## fcc Co(100) covered by PtSi(100)
ML-r2SCAN+rVV10 results
remark: this method failed a lab check
work of separation: 3.78 J/m²

## Co4RhPt (Immm)
ML-r²SCAN results
E_f: -0.04 eV/atom

## Sc(0001) on NbN(110) (rock salt structure)
ML-r2SCAN+rVV10 results
remark: this method failed a lab check
work of separation: 4.24 J/m²

## Ba5Pb3 (P6_3/mcm)
ML-r²SCAN results
plasma frequency ωp: 1.22 eV

## BaAl4O7 (C2/c)
ML-r²SCAN results
remark: without LO-TO splitting
highest optical phonon frequency at Γ: 953 cm⁻¹

## ordered Hf0.875Ti0.125O2 (P1), chromium at the hafnium position (Cr_Hf)
ML-r2SCAN with HSE06 band edges results
remark: further charges may be stable
(0/+) CTL above the VBM: 1.58 eV

## Ti3Al(0001)/La2Si2O7(001) stack
ML-r2SCAN+rVV10 with HSE06 band edges results
remark: this method failed a lab check
Schottky barrier to the conduction band: 2.28 eV

## Ga2MnRh3 (P6_3/mmc), (0001) surface plane
ML-r²SCAN results
work function: 4.39 eV

## calcium sulphate (CaSO4) (I4_1/a), hydrogen interstitial defect (H_i)
ML-HSE results
remark: further charges may be stable
(0/+) CTL above the VBM: 4.33 eV

## Nd3FeGaTe7 (P63)
ML-r²SCAN results
hole effective mass: 1.68 m_e

## GaAl3N4 (Pmn21), C on N's site, in the growth that favours it most
ML-r2SCAN with HSE06 band edges results
remark: further charges may be stable
formation energy (EF = Eg/2): 2.74 eV

## lithium iron nitride (Li3FeN2) (I-42d), (102) surface plane
ML-GGA-PBEsol results
ionization potential (IP): 2.84 eV

## P3BSe4 (Pmn2_1)
ML-HSE06 with spin-orbit coupling where it matters, averaged at 300 K, over all directions results
avg. mh* at the HSE06 level: 0.85 m_e

## As4S4 (P21/c), interstitial O
an ML model of the study of a defect (r2SCAN+rVV10, against HSE06's band edges) results
remark: further charges may be stable
E_f(defect) at EF = (EV + EC)/2 for the most favorable chemical potentials: 0.95 eV

## PbLa2Se4 (Pnma), (101) surface plane
an ML model of the study of adsorption in HSE06 (starting from r2SCAN+rVV10's structures) results
hybrid-DFT (HSE06) adsorption energy for *S: -0.11 eV

## sodium indate (NaInO2) (C2/c), (24-1) surface plane, from the bulk band edges
ML-r²SCAN results
ionization potential (IP): 5.45 eV

## Sc3Ti6MnSe15 (Fmm2), (001) surface plane
ML-r²SCAN results
work function: 4.56 eV

## HfMn6Ge6 (P6/mmm)
ML-HSE results
predicted band-gap energy: 0.00 eV

## amorphous NbZrTaOx (Nb:Zr:Ta = 49:39:12)
ML-r2SCAN+rVV10 results
remark: a learned potential made the glass
ρ: 5.23 g/cc

## Sn9Te10 (P4/mmm), (104) surface plane
an ML model of the study of adsorption in HSE06 (starting from r2SCAN+rVV10's structures) results
ΔE_ads(CO) at the HSE06 level: -0.07 eV

## EuAl2Se4 (Cccm), migration of the aluminum interstitial, ion charge: 1, path: the easiest
ML-HSE06 on a learned potential's paths results
migration energy: 0.96 eV

## Al0.5625Ga0.4375P/In0.625Al0.3125Ga0.0625As on GaAs(001)
ML-HSE06 + spin-orbit coupling results
remark: this method failed a lab check
conduction band offset of In0.625Al0.3125Ga0.0625As with respect to Al0.5625Ga0.4375P: -0.04 eV

## K4Ag5H2Ir2F24 (Pc)
ML-HSE results
high-frequency relative permittivity: 3.11

## H in Pt at 500 K
ML-r²SCAN results
segregation free energy at grain boundaries (ΔF_seg): -0.15 eV